ML-r2SCAN meta-GGA predicts that a neutral O vacancy in MnTi2O in Cmmm (O-rich) has a defect formation enthalpy ΔH$_f$ of 5.77 eV.
ML-r2SCAN meta-GGA predicts that a neutral V$_{\mathrm{La}}$ center in ZrLaS$_3$ in Pnma (La-rich limit) has a defect formation enthalpy ΔH$_f$ of 3.69 eV.
ML-r2SCAN meta-GGA predicts that a neutral V$_{\mathrm{Mn}}$ center in Pt$_4$PdMn$_3$ in Cmmm (Mn-rich limit) has a defect formation enthalpy ΔH$_f$ of 2.57 eV.
ML-r2SCAN meta-GGA predicts that a neutral V$_{\mathrm{O}}$ center in C$_{14}$H$_{12}$N$_4$O$_3$ in R$\bar{3}$m (O-rich limit) has a defect formation enthalpy ΔH$_f$ of 2.22 eV.
ML-r2SCAN+rVV10 gives a neutral V$_{\mathrm{Bi}}$ center in Bi$_2$Au$_2$Rb in P2$_1$/m (Bi-rich limit) a defect formation enthalpy ΔH$_f$ of 0.69 eV.
ML-r2SCAN+rVV10 predicts that a neutral V$_{\mathrm{Co}}$ center in CoSrGe in P4/nmm (Co-rich limit) has a defect formation enthalpy ΔH$_f$ of 0.64 eV.
ML-r2SCAN meta-GGA predicts that a neutral V$_{\mathrm{O}}$ center in Gd$_2$O$_2$ICl in P4mm (O-rich limit) has a defect formation enthalpy ΔH$_f$ of 6.88 eV.
ML-r2SCAN+rVV10 predicts that a neutral V$_{\mathrm{Ce}}$ center in Ce$_8$O$_7$Cl$_8$ in P$\bar{4}$m2 (Ce-rich limit) has a defect formation enthalpy ΔH$_f$ of 4.16 eV.
ML-r2SCAN meta-GGA predicts that a neutral V$_{\mathrm{Ta}}$ center in C15 Cr$_2$Ta (Ta-rich limit) has a defect formation enthalpy ΔH$_f$ of 4.72 eV.
ML-r2SCAN meta-GGA gives a neutral V$_{\mathrm{Sn}}$ center in SnSc$_2$O$_5$ in C2/c (Sn-rich limit) a defect formation enthalpy ΔH$_f$ of 10.76 eV.
ML-r2SCAN meta-GGA predicts that a neutral V$_{\mathrm{N}}$ center in Mg$_6$P$_3$N in Ia$\bar{3}$ (N-rich limit) has a defect formation enthalpy ΔH$_f$ of 3.70 eV.
ML-r2SCAN+rVV10 predicts that a neutral V$_{\mathrm{Ag}}$ center in Ag$_2$Li$_2$GeTe$_4$ in Ibam (Ag-rich limit) has a defect formation enthalpy ΔH$_f$ of 0.51 eV.
ML-r2SCAN meta-GGA gives a neutral V$_{\mathrm{La}}$ center in CdLa in Pm$\bar{3}$m (La-rich limit) a defect formation enthalpy ΔH$_f$ of 1.79 eV.
ML-r2SCAN meta-GGA gives a neutral Vac$_{\mathrm{N}}$ center in GaV$_4$N$_3$ in P6$_3$/mmc (N-rich limit) a defect formation enthalpy ΔH$_f$ of 1.99 eV.
ML-r2SCAN meta-GGA predicts that a neutral U vacancy in U3VNi5Rh9 in Cm (U-rich) has a defect formation enthalpy ΔH$_f$ of 4.23 eV.
ML-r2SCAN meta-GGA gives a neutral V$_{\mathrm{P}}$ center in Ti$_4$P$_5$ in I4/m (P-rich limit) a defect formation enthalpy ΔH$_f$ of 1.96 eV.
ML-r2SCAN+rVV10 gives a neutral V$_{\mathrm{Te}}$ center in BiLaTe$_3$ in Pnma (Te-rich limit) a defect formation enthalpy ΔH$_f$ of 1.80 eV.
ML-r2SCAN meta-GGA predicts that a neutral V$_{\mathrm{Mo}}$ center in MoNiCa$_2$O$_6$ in R3 (Mo-rich limit) has a defect formation enthalpy ΔH$_f$ of 13.24 eV.
ML-r2SCAN meta-GGA gives a neutral V$_{\mathrm{Ho}}$ center in Ho$_4$DySm$_3$ in Pmn2$_1$ (Ho-rich limit) a defect formation enthalpy ΔH$_f$ of 1.76 eV.
ML-r2SCAN+rVV10 predicts that a neutral V$_{\mathrm{Se}}$ center in CdMgSe$_2$ in R3m (Se-rich limit) has a defect formation enthalpy ΔH$_f$ of 3.16 eV.
ML-r2SCAN meta-GGA predicts that a neutral V$_{\mathrm{Pt}}$ center in Zn$_3$Ag$_2$Pt in P6/mmm (Pt-rich limit) has a defect formation enthalpy ΔH$_f$ of 1.63 eV.
ML-r2SCAN meta-GGA predicts that a neutral V$_{\mathrm{Ge}}$ center in Ba$_5$GeN$_2$ in P1 (Ge-rich limit) has a defect formation enthalpy ΔH$_f$ of 1.87 eV.
ML-r2SCAN+U gives a neutral V$_{\mathrm{O}}$ center in BiAsO$_4$ (bismuth(III) arsenate) in Cmcm (O-rich limit) a defect formation enthalpy ΔH$_f$ of 2.06 eV.
ML-r2SCAN meta-GGA predicts that a neutral Pt vacancy in ScPt8 in I4/mmm (Pt-rich) has a defect formation enthalpy ΔH$_f$ of 0.91 eV.